Rough figures, taken from calculations and perturbed at random

| Crystal | System | Theory | Binding energy of the pair in charge state +2 [eV] |
|---|---|---|---|
| zinc-blende GaAs | nearest-neighbor pair of In substituting for Ga and substitutional As on the Ga sublattice | approximate HSE06 | 0.28 |